# Learned estimates of DFT results for materials that may not exist (not simulated directly)

ZrHfKCs3O6 [C2/m, no. 12], (001) surface / ML-r2SCAN+rVV10 / ionization potential (IP) 2.4 eV
Mo2SnFe2LaCa2O12 [P21/c, no. 14], (010) surface / ML-DFT-r2SCAN / ionization potential (IP) 4.2 eV
K2WS4 [Fd-3m], (100) surface / ML-DFT-r2SCAN / ionization potential (IP) 5.7 eV
Be4SrO5 [P3m1, no. 156], (11-20) surface / ML-DFT-r2SCAN / ionization potential (IP) 5.0 eV
Sn8Sr4Se3S9 [Pbca, no. 61], (100) surface / ML-DFT-r2SCAN / ionization potential (IP) 4.8 eV
Ba2InSbTe5 [Pnma], (100) surface / ML-r2SCAN+D4 / ionization potential (IP) 5.1 eV
YZn8In7Al8O32 [C2/m], (11-2) surface / ML-DFT-r2SCAN / ionization potential (IP) 6.2 eV
O [R-3, no. 148], (10-11) surface / ML-r2SCAN+D4 / ionization potential (IP) 6.8 eV
NaHfO5Pa [Pna21, no. 33], (010) surface / ML-DFT-r2SCAN / ionization potential (IP) 6.0 eV
Cu2SrF8 [I422, no. 97], (100) surface / ML-DFT-r2SCAN / ionization potential (IP) 9.2 eV
Sr7H12Pd4Pt2Au3 [P21], (100) surface / ML-DFT-r2SCAN / ionization potential (IP) 3.8 eV
AlGaP2 [P41212, no. 92], (100) surface / ML-r2SCAN+rVV10 / ionization potential (IP) 5.8 eV